These notes report only estimates from a machine-learned model of what the named methods would give, not calculations or measurements. Some random noise has been added.

If you need the best-site segregation energy (interface minus semiconductor interior) for tellurium occupying one Ge site sitting between the ZrGe2 (C49) film and the Ge(110) surface (remark: an idealized interface), estimated r2SCAN gives -2.42 eV.
Density functional theory with estimated HSE06 puts the association energy (neutral defects, positive means attraction) for the bromine-boron pair (Br$_\text{N}$–B$_\text{i}$) in h-BN at 5.5 eV.
With exchange and correlation described by estimated HSE06, the defect-pair binding energy for a single chromium adatom and a single silver atom replacing Mo on neighbouring sites in ML MoSe2 (remark: all defects neutral) is about 3.1 eV.
If you need the best-site segregation energy for one copper atom in an interstitial position sitting between the NiSi (MnP type) film and the SiGe(110) surface (remark: an idealized interface), estimated r2SCAN gives -1.9 eV.
Our estimated r2SCAN estimate of the relaxed separation work for the Au(001)/IrO2(110) interface after the addition of 2.5 atoms of nitrogen per square nanometre (remark: not checked against measurements) is 0.7 J m-2.
The estimated r2SCAN prediction for the segregation energy (negative when the best interface site is more stable than a site inside the semiconductor) of the Pt_i defect at the boundary between Si(110) and a film of Ti3Pd5 (relaxed from COD 1522190) (remark: an idealized interface) is -2.0 eV.
Within estimated HSE06, the binding energy for neutral defects (energy cost of separating the pair) for the silicon-sodium pair (Si$_{\mathrm{Ge}}$–Na$_{\mathrm{i}}$) in Ge comes to 0.3 eV.
In this work, the pairwise binding energy for the 1NN complex of chlorine at a site normally held by Se with one bismuth atom in place of a host Mo atom in ML MoSe2 (remark: all defects neutral) at the estimated HSE06 level is about 1.8 eV.
For an interstitial ruthenium atom at the LaSi2/Ge(001) interface (remark: an idealized interface), estimated r2SCAN gives the segregation energy (minimum dopant energy over interface sites minus its energy within the semiconductor) as -3.18 eV.
Result for a bromine–calcium defect pair (Br_Si–Ca_Ge) in zinc-blende Si0.5Ge0.5 (ordered alloy), estimated HSE06 level, association energy (neutral defects, positive if bound): 3.1 eV.
Applied to a monovacancy with two In and two B substituted in its first shell in diamond cubic Si (Fd-3m) (remark: all defects neutral), estimated HSE06 gives the total cluster binding energy as about 4.4 eV.
